Estimated by a model fitted to DFT

Pm-3m BaMoO3(111) on Fm-3m InTe(111) by ML-estimated r2SCAN+rVV10 → work of separation 1.7 J m-2